Predictions of a model fitted to DFT for known or invented materials

At the ML-r2SCAN level, Mg₂GaCr₃S₈ [R3̄m, No. 166] shows a K_0 of 87 GPa.
According to ML-r2SCAN, Sr₄CaSi₂ [Pbam, No. 55] has a K_0 of 26 GPa.